Surrogate-model predictions

monoclinic ZrO2 (P21/c), nearest-neighbor pair of a zirconium vacancy and a Sn_Zr substitution; ML-predicted HSE06 (remark: shallow levels aren't counted); transition level for 0/-1 relative to the VBM: 1.88 eV
HfZrO4 (Pc), Fe occupying one Hf site next to N on the O sublattice, an ordered alloy; ML-HSE06 (remark: shallow levels aren't counted); +6/+5 ionization level above the VBM: 0.52 eV
wurtzite GaN, P on the Ga site paired with interstitial Li; estimated HSE06 (remark: shallow levels aren't counted); +3/+1 level, VBM-referenced: 2.27 eV
rhombohedral LaAlO3, Be on Al's site next to C on Al's site; ML-HSE06 (remark: shallow levels aren't counted); position of the +1/0 level above the VBM: 0.86 eV
wurtzite ZnO (P63mc), Al in place of one Zn atom paired with O at a Zn site; surrogate HSE06 (remark: shallow levels aren't counted); transition level for 0/-1 relative to the VBM: 1.98 eV
fluorite CaF2, N on F's site next to Nb on Ca's site; ML-predicted HSE06 (remark: shallow levels aren't counted); ε(+3/+2) above the valence band maximum: 1.7 eV
wurtzite AlN, Fe substituting for Al next to a Cr_i interstitial; ML-HSE06 (remark: shallow levels aren't counted); transition level above valence band (+2/+1): 1.41 eV
α-quartz SiO2, Li_Si substitutional defect next to Te on the O sublattice; ML-HSE06 (remark: shallow levels aren't counted); energy of the -1/-3 transition above the valence band top: 5.77 eV
monoclinic HfO2, Si on O's site next to interstitial Be; surrogate HSE06 (remark: shallow levels aren't counted); transition level above valence band (0/-2): 5.04 eV
rutile GeO2, complex of N in place of one O atom and a F atom at an interstitial site; ML-estimated HSE06 (remark: shallow levels aren't counted); +1/0 level, VBM-referenced: 1.17 eV
tetragonal SnO, Ga on Sn's site next to Te on O's site; ML-predicted HSE06 (remark: shallow levels aren't counted); transition level above valence band (+1/0): 0.22 eV
4H-SiC (P63mc), single S atom replacing C and S substituting for Si side by side; estimated HSE06 (remark: shallow levels aren't counted); transition level for +2/+1 relative to the VBM: 2.31 eV
bulk 2H-MoS2, Al_Mo-H_i complex; surrogate HSE06 (remark: shallow levels aren't counted); transition level above valence band (-1/-2): 0.78 eV
diamond cubic Si (Fd-3m), iron atom at an interstitial site next to a N_i interstitial; surrogate HSE06 (remark: shallow levels aren't counted); +1/0 ionization level above the VBM: 0.55 eV
BN (F-43m), gallium in place of one boron atom paired with a Si_B substitution; ML-HSE06 (remark: shallow levels aren't counted); transition level above valence band (0/-1): 5.33 eV
SiGe, ordered as zinc blende (the real alloy is random), vacant Si site and Bi at a site normally held by Ge side by side; ML-HSE06 (remark: shallow levels aren't counted); 0/-1 level relative to the VBM: 0.49 eV
InGaZnO4 (P2/m), Fe on the In sublattice adjacent to Be substituting for Ga, an ordered alloy; ML-HSE06 (remark: shallow levels aren't counted); -1/-2 level relative to the VBM: 2.96 eV
sphalerite (ZnS), interstitial K next to interstitial N; estimated HSE06 (remark: shallow levels aren't counted); E(+2/+1) − E_VBM: 0.37 eV
θ-Al2O3, complex of Ag on the Al site and a Re_Al substitution; estimated HSE06 (remark: shallow levels aren't counted); ε(-2/-3) − E_V: 6.41 eV
β-Ga2O3, nearest-neighbour pair of Ca at a site normally held by Ga and As on the O sublattice; ML-HSE06 (remark: shallow levels aren't counted); (+4/+2) level measured from the valence band maximum: 1.51 eV
hexagonal La2O3 (P-3m1), Ni interstitial as a nearest neighbour of Al substituting for La; surrogate HSE06 (remark: shallow levels aren't counted); (-1/-2) level measured from the valence band maximum: 4.98 eV
cubic Sc2O3 (Ia-3), Ga substituting for Sc paired with an extra, interstitial Ni atom; estimated HSE06 (remark: shallow levels aren't counted); transition level above valence band (+1/0): 3.44 eV
zinc-blende GaP, Be_Ga-Fe_Ga pair; ML-estimated HSE06 (remark: shallow levels aren't counted); -1/-2 level relative to the VBM: 1.23 eV
cubic diamond (C), Mg on the C site paired with Zn substituting for C; estimated HSE06 (remark: shallow levels aren't counted); -1/-2 charge-state transition energy above the VBM: 4.11 eV